Estimated by a model fitted to DFT

Fm-3m Cu(100) on I-42d CuAlSe2(101) was studied in surrogate r²SCAN+rVV10 (remark: this method failed a lab check: work of separation), where its W_sep equals 1.48 J/m². Within surrogate r²SCAN+rVV10, WSi2 (001) (molybdenum disilicide type) covered by Rh (001) (remark: this method has passed no lab check, and failed one on pairs that react) is found to have a W_sep of 5.58 J/m².